Formula; Symmetry; Theory; Remark; Predicted minimum direct band gap [eV]
Li2MgSiTe2Ba2; C2; ML-r²SCAN+rVV10; -; 1.12
BaZnPdTe3; Cmc21; ML-DFT-r2SCAN; -; 0.56
monoclinic RbSbCl; No. 12; ML-DFT-HSE06; -; 1.27
tetragonal Sr5Au2O8; No. 139; ML-DFT-HSE06; -; 2.94
tetragonal LiBa2NSe; No. 123; ML-DFT-HSE06; -; 0.94
AgAcCu2F8; P1; ML-DFT-HSE06; -; 3.63
tetragonal LiSrAgTe2; No. 119; ML-DFT-HSE06; -; 2.12
orthorhombic Os2GeSi2; No. 60; ML-DFT-HSE06; -; 1.47
orthorhombic Zr3Mn3Sn4O20; No. 31; ML-HSEsol; -; 3.13
triclinic MnMgTeSe3O10; No. 1; ML-r²SCAN+rVV10; -; 2.66
trigonal PbGaO2F; No. 156; ML-DFT-HSE06; -; 4.55
orthorhombic AgMgInTe3; No. 20; ML-DFT-r2SCAN; -; 1.20
orthorhombic Tl2In3Bi3S10; No. 31; ML-DFT-HSE06; -; 1.89
orthorhombic RbK2Cl3; No. 63; ML-DFT-HSE06; -; 6.27
tetragonal Be2CeS4; No. 139; ML-DFT-HSE06; -; 1.47
C10H11MnO3; P21/m; ML-r²SCAN+rVV10; -; 3.83
monoclinic ScCu3HO5; No. 12; ML-DFT-HSE06; -; 2.82
orthorhombic ScCrF5; No. 62; ML-r²SCAN+U; -; 2.54
monoclinic Li2P2S6; No. 12; ML-DFT-r2SCAN; -; 2.37
orthorhombic SrMg2As2; No. 62; ML-DFT-HSE06; -; 1.81
monoclinic Rb2CoH7; No. 15; ML-DFT-HSE06; -; 4.60
monoclinic Ca3HfO5; No. 7; ML-r²SCAN+U; -; 4.28
ZrSb2O5; Cmc21; ML-r²SCAN+U; -; 3.04
trigonal PbVTeO6; No. 163; ML-DFT-HSE06; -; 2.62
monoclinic PmBSiS5; No. 15; ML-r²SCAN+rVV10; 4f levels left out; 2.38
monoclinic GaV4O12; No. 5; ML-r²SCAN+U; -; 0.86
orthorhombic Zn4Te3S; No. 31; ML-r²SCAN+rVV10; -; 1.82
Sc8TeSe10S; P-6; ML-DFT-HSE06; -; 1.33
Sc3O5; C2/c; ML-DFT-HSE06; -; 5.04
trigonal Cd4GeTe5; No. 156; ML-DFT-HSE06; -; 1.47
In3PaSn2Te6; C2/m; ML-r²SCAN+rVV10; -; 0.58
monoclinic TiMn2V3O12; No. 3; ML-DFT-HSE06; -; 1.70